Estimated by a model fitted to DFT

At the ML-predicted r2SCAN+rVV10 level, an orthorhombic Ti₆Ge₅(010)/monoclinic YNbO₄(010) junction (remark: this method failed a lab check: work of separation) shows a work per unit area to separate the interface into two free surfaces of 1.15 J/m^2.
According to ML-predicted r2SCAN+rVV10, a hexagonal YB₂(11-20)/cubic CoAl(110) junction has a work per unit area to separate the interface into two free surfaces of 2.86 J/m^2.
According to ML-predicted r2SCAN+rVV10, a hexagonal Pt₂Si₃(0001)/orthorhombic Cr₃C₂(001) junction has a work per unit area to separate the interface into two free surfaces of 3.79 J/m^2.
At the ML-predicted r2SCAN+rVV10 level, a cubic HfN(100)/hexagonal NbAu₂(10-11) junction shows a work per unit area to separate the interface into two free surfaces of 2.61 J/m^2.
According to ML-predicted r2SCAN+rVV10, a rhombohedral RbHoSe₂(10-14)/α-BiNbO₄(010) junction has a work per unit area to separate the interface into two free surfaces of 0.53 J/m^2.
At the ML-predicted r2SCAN+rVV10 level, P4/mmm FeNi(001) on P63/m Nb3Te4(10-10) shows a work per unit area to separate the interface into two free surfaces of 1.95 J/m^2.
According to ML-predicted r2SCAN+rVV10, Pnma IrSi(010) on P63/mmc Ti2GaN(0001) has a work per unit area to separate the interface into two free surfaces of 4.97 J/m^2.
At the ML-predicted r2SCAN+rVV10 level, Fm-3m Cu(111) on R-3m Sr2NBr(10-11) (remark: this method failed a lab check: work of separation) shows a work per unit area to separate the interface into two free surfaces of 0.74 J/m^2.
According to ML-predicted r2SCAN+rVV10, a hexagonal LaSeF(10-12)/orthorhombic Sr₂Sn(001) junction has a work per unit area to separate the interface into two free surfaces of 1.25 J/m^2.
According to ML-predicted r2SCAN+rVV10, Sr-terminated SrSnO₃(010) with a Mo(110) overlayer (remark: this method failed a lab check: a work of adhesion's change between two substrates) has a reversible work per unit area to separate the interface into two free surfaces of 1.25 J/m^2.
According to ML-predicted r2SCAN+rVV10, a face-centered cubic Ag(111)/hexagonal Sc₅Ge₃(0001) junction has a work per unit area to separate the interface into two free surfaces of 2.22 J/m^2.
According to ML-predicted r2SCAN+rVV10, a hexagonal CdSe(10-10)/trigonal HfS₂(0001) junction has a work per unit area to separate the interface into two free surfaces of 0.22 J/m^2.
At the ML-predicted r2SCAN+rVV10 level, a cubic LaRu₂(110)/orthorhombic CoB(210) junction shows a work per unit area to separate the interface into two free surfaces of 3.91 J/m^2.
At the ML-predicted r2SCAN+rVV10 level, a fcc Cu(100)/rhombohedral RbTbSe₂(0001) junction (remark: this method failed a lab check: work of separation) shows a work per unit area to separate the interface into two free surfaces of 0.43 J/m^2.
According to ML-predicted r2SCAN+rVV10, a C40 NbGe₂(0001)/orthorhombic Y₃GaO₆(110) junction (remark: this method failed a lab check: work of separation) has a work per unit area to separate the interface into two free surfaces of 1.03 J/m^2.
According to ML-predicted r2SCAN+rVV10, a cubic Laves phase ZrW₂(110)/delafossite PtCoO₂(0001) junction has a work per unit area to separate the interface into two free surfaces of 7.13 J/m^2.
At the ML-predicted r2SCAN+rVV10 level, a hexagonal Pt₂Si₃(0001)/B1 KI(110) junction (remark: this method failed a lab check: work of separation) shows a work per unit area to separate the interface into two free surfaces of 0.53 J/m^2.
At the ML-predicted r2SCAN+rVV10 level, a cubic NiAl(110)/cubic HfRu(100) junction shows a work per unit area to separate the interface into two free surfaces of 4.07 J/m^2.
At the ML-predicted r2SCAN+rVV10 level, a rhombohedral Ti₂O₃(0001)/stannite Cu₂CdGeTe₄(110) junction (remark: this method failed a lab check: work of separation) shows a work per unit area to separate the interface into two free surfaces of 1.23 J/m^2.
At the ML-predicted r2SCAN+rVV10 level, a tetragonal Nb₅Ge₃(110)/cubic Fe(110) junction shows a work per unit area to separate the interface into two free surfaces of 4.19 J/m^2.
At the ML-predicted r2SCAN+rVV10 level, a face-centered cubic Ag(111)/CaFe2O4-type SrIn₂O₄(100) junction (remark: this method failed a lab check: work of separation) shows a work per unit area to separate the interface into two free surfaces of 1.44 J/m^2.
At the ML-predicted r2SCAN+rVV10 level, Pm-3m NbRh3(100) on Pnma LaAsTe(001) (remark: this method failed a lab check: work of separation) shows a work per unit area to separate the interface into two free surfaces of 2.16 J/m^2.
According to ML-predicted r2SCAN+rVV10, a hexagonal ZrNi₃(10-10)/cubic TlBr(110) junction (remark: this method failed a lab check: work of separation) has a work per unit area to separate the interface into two free surfaces of 1.25 J/m^2.
According to ML-predicted r2SCAN+rVV10, a hexagonal GaN(10-10)/orthorhombic Ca₂Sn(001) junction has a work per unit area to separate the interface into two free surfaces of 1.64 J/m^2.